Approximate values from a learned model (not calculations)

We ran ML-r2SCAN meta-GGA on Sr3Ca6La2AlFe7 in No. 189 and found that its unscreened plasma frequency is 1.5 eV.